PdAuIn₄ [C2/m, monoclinic] / ML-r2SCAN+rVV10 / colour parameter L* 88.6
Zr₃SiB₅ [P6̄2m, hexagonal] / ML-r2SCAN / colour parameter L* 76.7
Ca₂RhPt₃As₄ [P4̄m2, tetragonal] / ML-r2SCAN / colour parameter L* 74.6
La₄CSe₃ [P6/mmm, hexagonal] / ML-r2SCAN / colour parameter L* 52.8